The following values are all machine-learning estimates of the named functional's results, rather than calculations or measurements. Some random noise has been added.

The ML-estimated r2SCAN relaxed work of adhesion for C40-structured TaSi₂(0001) coated with Cu(001), with 1.0e15 atoms/cm² of C at the boundary (remark: not checked against measurements) is 2.1 J/m^2.
Density functional theory with ML-estimated r2SCAN puts the relaxed interfacial work of separation for Ir(111) deposited over 1.4e15 atoms/cm² of P on wurtzite-structured GaN(101̄0) (remark: not checked against measurements) at 0.85 J/m^2.
For Al₃Sc(111) on rhombohedral trifluoride-structured AlF₃(011̄2) with S at a coverage of 0.45 ML between them (remark: this method failed a lab check: a work of adhesion's change between two substrates), ML-estimated r2SCAN+rVV10 gives the work of separation after relaxation as 0.4 J/m^2.
For Ga on Ge's site next to interstitial Ni in zinc-blende SiGe (F-43m, an ordered alloy), the ML-estimated HSE06 pairing energy for neutral defects (isolated defects minus complex) is 1.4 eV.
Evaluating the separation energy per unit area (after relaxation, impurity kept on the side that minimizes the energy) for Pt₃Sn(111) deposited over Al at a coverage of 0.38 ML on V-ended aluminium diboride-structured VB₂(0001) (remark: not checked against measurements) with ML-estimated r2SCAN gives 3.9 J/m^2.
Using ML-estimated HSE06, we find that the pair binding energy (neutral defects, positive means attraction) for Ni in an interstitial position paired with a B-site vacancy in c-boron nitride is 11.23 eV.
The interfacial segregation energy (energy at the preferred interface site, taking the semiconductor interior as zero) for Cl at an interstitial site at the buried interface of Ta₂AlC (MAX phase)-covered Si(001) (remark: an idealized interface), according to ML-estimated r2SCAN, is about -3.4 eV.
For S at an interstitial site at the CoSi (FeSi type)/Si(111) interface (remark: an idealized interface), we find the ML-estimated r2SCAN interfacial segregation energy to be about -2.66 eV.
Question: For the Si-Cu pair ($\mathrm{Si_{N}}$–$\mathrm{Cu_{i}}$) in zinc blende BN, what is the binding energy of the complex (neutral defects, positive if bound) in ML-estimated HSE06? Answer: 3.4 eV.
Modelling substitutional Mg at the buried interface of NbPt₂ (relaxed from COD 1523673)-covered Si(111) (remark: an idealized interface) with ML-estimated r2SCAN, one finds that the minimum segregation energy (interface minus semiconductor interior, at the most favourable site) is about -2.5 eV.
Q: What is the ML-estimated r2SCAN+rVV10 relaxed interfacial work of separation for the Ce(001)-on-C40-structured TaSi₂(101̄1) interface carrying C at an areal density of 11.7 nm^-2 (remark: this method has passed no lab check, and failed one on pairs that react)? A: about 2.1 J/m^2.
In this work, the complex binding energy (isolated defects minus complex) for neutral pair from neutral constituents for Clᵢ-Y_Si in diamond cubic Si (Fd3̄m) at the ML-estimated HSE06 level is 2.1 eV.
With the ML-estimated r2SCAN functional, the relaxed adhesion energy (work per area to split the interface, minimized over which surface keeps the impurity) for the Ag(001)/scheelite-structured HfGeO₄(001) boundary decorated with F at an areal density of 9.4 nm^-2 (remark: not checked against measurements) works out to 0.90 J/m^2.
